{"formula": "AgBeSb", "sg": "P63mc", "xc": "ML-DFT-r2SCAN", "static dielectric constant": 23}
{"formula": "orthorhombic La7In3N2", "sg": "Cmmm", "xc": "ML-DFT-r2SCAN", "electrical resistivity at 300 K [μΩ cm]": 95}